Neural-network predictions for real and hypothetical materials (not first-principles results).

We ran ML-r2SCAN meta-GGA on La4Al2InB3N3 (Cmmm) and found that its interband part of Im ε(ω) at a photon energy of 3 eV is 9.9.
When LaMnRh (Imma) is calculated with ML-r2SCAN meta-GGA, the interband part of Im ε(ω) at a photon energy of 3 eV is 16.5.
When Ge5PdIn6 (P3m1) is calculated with ML-r2SCAN meta-GGA, the interband part of Im ε(ω) at a photon energy of 3 eV is 17.8.
When YPd2Ga2 (I4/mmm) is calculated with ML-r2SCAN meta-GGA, the interband part of Im ε(ω) at a photon energy of 3 eV is 6.45.
We ran ML-r2SCAN meta-GGA on Y4ScMg3 (P4/mmm) and found that its interband part of Im ε(ω) at a photon energy of 3 eV is 9.9.
When RhPt2B2C (I4/mmm) is calculated with ML-r2SCAN meta-GGA, the interband part of Im ε(ω) at a photon energy of 3 eV is 14.8.
When Tb2VC2 (Pnma) is calculated with ML-r2SCAN meta-GGA, the interband part of Im ε(ω) at a photon energy of 3 eV is 10.1.
When MgCo2Ga (Fm-3m) is calculated with ML-r2SCAN meta-GGA, the interband part of Im ε(ω) at a photon energy of 3 eV is 9.1.
When SrGaSi (P3m1) is calculated with ML-r2SCAN meta-GGA, the interband part of Im ε(ω) at a photon energy of 3 eV is 12.3.
We ran ML-r2SCAN meta-GGA on ZrVAl6 (P4/mmm) and found that its interband part of Im ε(ω) at a photon energy of 3 eV is 22.6.
We ran ML-r2SCAN meta-GGA on ScHfPd6 (Fm-3m) and found that its interband part of Im ε(ω) at a photon energy of 3 eV is 24.0.
We ran ML-r2SCAN meta-GGA on ScCoMgAl (F-43m) and found that its interband part of Im ε(ω) at a photon energy of 3 eV is 13.3.
When TiCu2MoPd3Au4 (Cmmm) is calculated with ML-r2SCAN meta-GGA, the interband part of Im ε(ω) at a photon energy of 3 eV is 16.8.
We ran ML-r2SCAN meta-GGA on Ta2V11 (R-3m) and found that its interband part of Im ε(ω) at a photon energy of 3 eV is 21.2.
We ran ML-r2SCAN meta-GGA on WRe3C2 (Immm) and found that its interband part of Im ε(ω) at a photon energy of 3 eV is 23.1.
We ran ML-r2SCAN meta-GGA on CaPtPSb2 (I-4m2) and found that its interband part of Im ε(ω) at a photon energy of 3 eV is 13.8.
When Zr4SnC2As (P-6m2) is calculated with ML-r2SCAN meta-GGA, the interband part of Im ε(ω) at a photon energy of 3 eV is 13.2.
When Zr2B2N (R-3m) is calculated with ML-r2SCAN meta-GGA, the interband part of Im ε(ω) at a photon energy of 3 eV is 12.0.
We ran ML-r2SCAN meta-GGA on ScTlSnGe5 (P2/m) and found that its interband part of Im ε(ω) at a photon energy of 3 eV is 20.9.
We ran ML-r2SCAN meta-GGA on La9Co6Ge2Ir (Cccm) and found that its interband part of Im ε(ω) at a photon energy of 3 eV is 14.4.
When Pd8Cu2V (C2/m) is calculated with ML-r2SCAN meta-GGA, the interband part of Im ε(ω) at a photon energy of 3 eV is 12.9.
When PtGa2 (C2/m) is calculated with ML-r2SCAN meta-GGA, the interband part of Im ε(ω) at a photon energy of 3 eV is 16.9.
We ran ML-r2SCAN meta-GGA on MoRuSn (P-62m) and found that its interband part of Im ε(ω) at a photon energy of 3 eV is 23.2.
When Hf6Mg3Al2Zn18Rh2 (P2) is calculated with ML-r2SCAN meta-GGA, the interband part of Im ε(ω) at a photon energy of 3 eV is 16.3.